Neural-network predictions for possibly hypothetical materials:

## tetragonal Ca₂IrPd₃Ge₄ (P4̄m2)
ML-r2SCAN results
elastic constant (C44): 43.9 GPa